CaCu2Ga (space group Pnma), Ga and Cu on each other's sites, charge: 0 by ML-r²SCAN => E_f (close antisite pair) 0.5 eV
crystalline AlTc on amorphous Al2O3 by ML-r²SCAN (remark: a learned potential made the glass; this method failed a lab check) => EWF 4.3 eV